Compound, Symmetry, Case, Functional, Remark, Result
ZrSiTe/ML PtSe2 contact, -, -, ML-r²SCAN+rVV10, -, unrelaxed work of adhesion 0.3 J m⁻²
AlInN2(110) [wurtzite (10-10)] covered by MgSiAs2(001), -, -, ML-r²SCAN+rVV10, this method failed a lab check, work of separation 2.0 J m⁻²
"melt-quenched amorphous HfO2-La2O3-TiO2-ZrO2 (18.3 mol% TiO2, 14.3 mol% La2O3 and 10.3 mol% ZrO2, balance HfO2)", -, -, ML-r²SCAN+rVV10, a learned potential made the glass, tensile modulus 120 GPa
BaAsF7, P-1, Fe substitutional on Ba, ML-r²SCAN with HSE06 band edges, further charges may be stable, (0/-) level relative to the valence band maximum 5.3 eV